These calculated values have been blurred a little, so none is exact.

Within the approximate r2SCAN+rVV10 with HSE06 band edges approximation, the valence-band edge of the film above that of the substrate for a ZnSe2(100)/cubic GaN(100) junction takes the value about 2.35 eV.
In the case of an orthorhombic BaTiO3(100)/OsAl2(001) junction, the valence-band edge of the film above that of the substrate from approximate r2SCAN+rVV10 with HSE06 band edges is -3.3 eV.
In the case of a MgAl2C2(0001)/ZnTe(110) junction, the valence-band edge of the film above that of the substrate from approximate r2SCAN+rVV10 with HSE06 band edges is about -0.1 eV.
For a system consisting of a Sc2O3(100)/Ca2ZnN2(001) junction, the approximate r2SCAN+rVV10 with HSE06 band edges valence-band edge of the film above that of the substrate is about -3.5 eV.
The short answer is that the approximate r2SCAN+rVV10 with HSE06 band edges valence-band edge of the film above that of the substrate for P-3m1 Nd2O2Se(0001) on P-6m2 InSe(0001) (remark: 4f levels left out) is about 1.11 eV.
Q: What is the approximate r2SCAN+rVV10 with HSE06 band edges valence-band edge of the film above that of the substrate for Pbca HfO2(001) on P42/nmc HgI2(001)? A: about -1.69 eV.
Within the approximate r2SCAN+rVV10 with HSE06 band edges approximation, the valence-band edge of the film above that of the substrate for a tetragonal BaTiO3(100)/SnF3(100) junction takes the value about 0.9 eV.
If you need the valence-band edge of the film above that of the substrate for an InGaO3(0001)/Na2S5(110) junction, approximate r2SCAN+rVV10 with HSE06 band edges gives -2.49 eV.
Modelling a PbO(100)/Na2Se(111) junction with approximate r2SCAN+rVV10 with HSE06 band edges, one finds that the valence-band edge of the film above that of the substrate is -0.67 eV.
With exchange and correlation described by approximate r2SCAN+rVV10 with HSE06 band edges, the valence-band edge of the film above that of the substrate for a cubic C(100)/Ba2ZrS4(001) junction is 0.28 eV.
What does approximate r2SCAN+rVV10 with HSE06 band edges give for the valence-band edge of the film above that of the substrate of Pmc21 AlInN2(100) [wurtzite (11-20)] on Cmcm InVO4(011)? 0.8 eV.
Our approximate r2SCAN+rVV10 with HSE06 band edges estimate of the valence-band edge of the film above that of the substrate for a KrF2(211)/XeF2(110) junction is about -1.8 eV.
Checked the approximate r2SCAN+rVV10 with HSE06 band edges valence-band edge of the film above that of the substrate for a FeGa3(001)/Si(100) junction and got 0.5 eV.
Here the valence-band edge of the film above that of the substrate for a Cu2ZnGeTe4(001)/monoclinic Ga2O3(100) junction is given by approximate r2SCAN+rVV10 with HSE06 band edges as about 3.35 eV.
We consider a tetragonal ZrO2(100)/ThCu2P2(0001) junction, for which the approximate r2SCAN+rVV10 with HSE06 band edges valence-band edge of the film above that of the substrate is -2.79 eV.
